{"formula": "Ti2RuPtBi2", "sg": "I-42d", "xc": "ML-r2SCAN meta-GGA", "optical permittivity ε_opt": 21.5}
{"formula": "(111)-oriented Ag4SeS surface", "sg": "No. 99", "case": "from the bulk band edges", "xc": "ML-r2SCAN meta-GGA", "ionization energy [eV]": 5.52}
{"formula": "LiCoAsO4", "sg": "Pnma", "xc": "ML-r2SCAN+U and HSE06", "static relative permittivity": 9.0}
{"formula": "AlFe3N6", "sg": "No. 193", "xc": "ML-r2SCAN meta-GGA", "modulus of elasticity in shear [GPa]": 73}
{"formula": "PbZr0.25Ti0.75O3–NaTa0.5Sb0.5O3 heterointerface, strained to SrTiO3 (001)", "xc": "an ML model of a dielectric-dependent hybrid + SOC", "remark": "this method failed a lab check", "valence-band offset (PbZr0.25Ti0.75O3 minus NaTa0.5Sb0.5O3) [eV]": 1.76}
{"formula": "amorphous Hf85Sc15 oxynitride with 43% N", "xc": "ML-r2SCAN+rVV10", "remark": "a learned potential made the glass", "dens. [g/cm³]": 9.22}
{"formula": "Ba5Mo2W3N15", "sg": "Cmc21", "xc": "ML-r2SCAN meta-GGA", "hole effective mass [mₑ]": 6.4}
{"formula": "melt-quenched amorphous Te-As-Sb-Se (26 at.% As, 24 at.% Sb and 11 at.% Se, balance Te)", "xc": "ML-r2SCAN+D3", "remark": "a learned potential made the glass", "predicted electronic gap not counting tail states [eV]": 1.07}